## Tb4AsSb3 (Cmmm, No. 65)
ML-r²SCAN results
formation energy: -1.48 eV/atom

## Ca2Sr3Sb3 (P63/mcm, No. 193)
ML-GGA-PBEsol results
bulk modulus: 35.8 GPa

## NiCoRb2S4 (Fddd, No. 70)
ML-r²SCAN+rVV10 results
hole mass: 2.72 m_e

## Ga0.4375In0.5625As–Hg0.1875Mg0.8125Se0.875Te0.125 heterointerface, strained to GaSb (110)
ML-HSE06+SOC results
remark: this method failed a lab check
hole barrier from the first layer into the second: 1.15 eV